Estimated by a model fitted to DFT

P4/nmm TaMoN(001) on P4/mmm TiAl(001) by ML-predicted r²SCAN+rVV10 => work of separation 3.78 J/m²
HfB₂(0001)/La₂BiO₂(103) interface by ML-predicted r²SCAN+rVV10 => work of separation 2.48 J/m²
P4/mmm FePd(001) on P4/mmm CoPt(001) by ML-predicted r²SCAN+rVV10 => work of separation 6.01 J/m²
LiBr(100)/TaBO₄(110) interface by ML-predicted r²SCAN+rVV10 => work of separation 0.51 J/m²
Ti₅Te₄(110)/PdSi(011) interface by ML-predicted r²SCAN+rVV10 => work of separation 1.13 J/m²
P21/m TaSe3(10-2) on Fd-3m Bi2Ru2O7(110) by ML-predicted r²SCAN+rVV10 => work of separation 0.8 J/m²
NiGe(101)/Hf₅Ge₃(101̄1) interface by ML-predicted r²SCAN+rVV10 => work of separation 3.36 J/m²
SnSe(010) [Cmcm]/cubic ZnS(100) interface by ML-predicted r²SCAN+rVV10 => work of separation 0.48 J/m²
PtIn₂(110)/ZnTe(110) interface by ML-predicted r²SCAN+rVV10 (remark: this method failed a lab check: work of separation) => work of separation 0.9 J/m²
P63/mmc C(0001) on Pm-3m NdHg(111) by ML-predicted r²SCAN+rVV10 => work of separation 0.68 J/m²
Al(111) bonded to MgWO₄(1̄11) by ML-predicted r²SCAN+rVV10 (remark: this method failed a lab check: a work of adhesion's change between two substrates) => work of separation 0.9 J/m²
TaS₂(0001)/SrRuO₃(010) interface by ML-predicted r²SCAN+rVV10 => work of separation 1.13 J/m²
YZn(111)/Y₅Ge₃(0001) interface by ML-predicted r²SCAN+rVV10 => work of separation 2.52 J/m²
Ta(100)/SnTe(100) interface by ML-predicted r²SCAN+rVV10 (remark: this method failed a lab check: work of separation) => work of separation 2.64 J/m²
HfB₁₂(111)/Ag(111) interface by ML-predicted r²SCAN+rVV10 => work of separation 2.36 J/m²
Sc₂C(0001)/RhSi(111) interface by ML-predicted r²SCAN+rVV10 => work of separation 3.97 J/m²
GaAs(110)/Ca₃BiN(110) interface by ML-predicted r²SCAN+rVV10 => work of separation 0.8 J/m²
P63/mmc Mg(10-11) on I4/mmm TiAl3(101) by ML-predicted r²SCAN+rVV10 => work of separation 2.1 J/m²
WSi₂(101)/Li(111) interface by ML-predicted r²SCAN+rVV10 => work of separation 2.48 J/m²
Ba₂In₂O₅(100)/BaSnO₃(110) interface by ML-predicted r²SCAN+rVV10 => work of separation 2.61 J/m²
P6/mmm TaB2(0001) on Pbam Ru5Si3(010) by ML-predicted r²SCAN+rVV10 => work of separation 5.53 J/m²
fcc Co(111)/TbAs(100) interface by ML-predicted r²SCAN+rVV10 => work of separation 2.4 J/m²
CdO(100)/LaCuO₂(011̄2) interface by ML-predicted r²SCAN+rVV10 => work of separation 0.97 J/m²
Al(111)/ZrCoBi(110) interface by ML-predicted r²SCAN+rVV10 (remark: this method failed a lab check: work of separation) => work of separation 2.08 J/m²